Estimated by a model fitted to DFT

## tetragonal Zr$_3$Te(100)/tetragonal Rb$_2$HgO$_2$(001) junction
ML-predicted r2SCAN+rVV10 results
remark: this method failed a lab check: work of separation
work of separation: 1.53 J/m²

## Li(110)/orthorhombic perovskite-type LaInO$_3$(001)
ML-predicted r2SCAN+rVV10 results
remark: this method failed a lab check: a work of adhesion's change between two substrates
work of separation: 2.81 J/m²

## fcc Cu(111)/cubic Ca(110) junction
ML-predicted r2SCAN+rVV10 results
work of separation: 1.97 J/m²

## fluorite-type PtIn$_2$(111)/CrB-type NiB(111) junction
ML-predicted r2SCAN+rVV10 results
work of separation: 1.87 J/m²

## Fm-3m Ac(110) on Fm-3m Co2FeAl(110)
ML-predicted r2SCAN+rVV10 results
work of separation: 2.56 J/m²

## tetragonal YB$_4$(001)/cubic LiZn(100) junction
ML-predicted r2SCAN+rVV10 results
work of separation: 3.18 J/m²

## orthorhombic RuB$_2$(110)/cubic NaCl(110) junction
ML-predicted r2SCAN+rVV10 results
remark: this method failed a lab check: work of separation
work of separation: 0.7 J/m²

## orthorhombic ZrGe$_2$(010)/monoclinic ZnAs$_2$(100) junction
ML-predicted r2SCAN+rVV10 results
remark: this method failed a lab check: work of separation
work of separation: 1.4 J/m²

## Fm-3m K2O(111) on R-3m La2GeI2(0001)
ML-predicted r2SCAN+rVV10 results
work of separation: 0.38 J/m²

## rhombohedral Zr$_3$O(0001)/tetragonal Nb$_5$Si$_3$(101) junction
ML-predicted r2SCAN+rVV10 results
work of separation: 4.08 J/m²

## hexagonal LaCu$_2$(10-10)/cubic SnTe(110) junction
ML-predicted r2SCAN+rVV10 results
remark: this method failed a lab check: work of separation
work of separation: 1.43 J/m²

## Pm-3m CoGa(111) on P63/mmc Ti2InN(0001)
ML-predicted r2SCAN+rVV10 results
work of separation: 4.97 J/m²

## monoclinic MoO$_2$(010)/TiO$_2$(100) [P4$_2$/mnm] junction
ML-predicted r2SCAN+rVV10 results
remark: this method failed a lab check: work of separation
work of separation: 1.98 J/m²

## orthorhombic CuTe(001)/cubic AlP(110) junction
ML-predicted r2SCAN+rVV10 results
remark: this method failed a lab check: work of separation
work of separation: 0.26 J/m²

## hexagonal K$_3$As(0001)/cubic MgTe$_2$(100) junction
ML-predicted r2SCAN+rVV10 results
work of separation: 0.65 J/m²

## cubic LuNiSb(110)/cubic CaSe(100) junction
ML-predicted r2SCAN+rVV10 results
work of separation: 0.75 J/m²

## bcc Na(100)/α2-Ti$_3$Al(0001) junction
ML-predicted r2SCAN+rVV10 results
work of separation: 1.16 J/m²

## V3Sb(100) on top of K2PtCl4(001)
ML-predicted r2SCAN+rVV10 results
remark: this method failed a lab check: work of separation
work of separation: 0.71 J/m²

## hexagonal TiB$_2$(0001)/cubic PdCu$_3$(111) junction
ML-predicted r2SCAN+rVV10 results
work of separation: 4.63 J/m²

## fcc Au(110)/orthorhombic FeB(001) junction
ML-predicted r2SCAN+rVV10 results
work of separation: 2.82 J/m²

## hexagonal LaCu$_2$(0001)/rhombohedral YOF(0001) junction
ML-predicted r2SCAN+rVV10 results
remark: this method failed a lab check: work of separation
work of separation: 0.65 J/m²

## Pm-3m MgAu(100) on C2/m Y2Si2O7(010)
ML-predicted r2SCAN+rVV10 results
remark: this method failed a lab check: work of separation
work of separation: 1.43 J/m²

## cubic RhSi(110)/α-Ti$_3$SiC$_2$(0001) junction
ML-predicted r2SCAN+rVV10 results
work of separation: 4.22 J/m²

## A15 Cr$_3$Si(100)/rock-salt GdSb(100) junction
ML-predicted r2SCAN+rVV10 results
work of separation: 2.89 J/m²